Machine-learning estimates, not calculations

Fm-3m Co(111) on Fm-3m PtSn2(110) / estimated r2SCAN+rVV10 / work of separation 2.6 J/m2
cubic ScPt (111)/rhombohedral RbTmO2 (10-11) / estimated r2SCAN+rVV10 (remark: this method failed a lab check: work of separation) / work of separation 1.4 J/m2
C2/m NbTe2(10-1) on Pm-3m ScPt3(100) / estimated r2SCAN+rVV10 / work of separation 1.6 J/m2
monoclinic Ta6S (001)/hexagonal Pd2Si (11-21) / estimated r2SCAN+rVV10 / work of separation 4 J/m2
tetragonal Sn (101)/tetragonal ZrAl3 (001) / estimated r2SCAN+rVV10 / work of separation 1.9 J/m2
P6/mmm YCu5(0001) on R-3m Ba3P2O8(0001) / estimated r2SCAN+rVV10 (remark: this method failed a lab check: work of separation) / work of separation 0.7 J/m2
Pd (001)/Ti-terminated CaTiO3 (010) (orthorhombic perovskite type) / estimated r2SCAN+rVV10 (remark: this method failed a lab check: a work of adhesion's change between two substrates) / work of separation 1.5 J/m2
Pnma LaGaO3(100) on Fd-3m ZnAl2O4(110) / estimated r2SCAN+rVV10 / work of separation 3.1 J/m2
fluorite-type NiSi2 (111)/orthorhombic CrB (111) / estimated r2SCAN+rVV10 / work of separation 2.9 J/m2
Ga (010)/InTaO4 (010) (wolframite type) / estimated r2SCAN+rVV10 (remark: this method failed a lab check: a work of adhesion's change between two substrates) / work of separation 1.3 J/m2
tetragonal Zr5Te4 (100)/C15 YPt2 (110) / estimated r2SCAN+rVV10 / work of separation 1.4 J/m2
rock-salt InTe (100)/hexagonal Mg (10-10) / estimated r2SCAN+rVV10 / work of separation 1 J/m2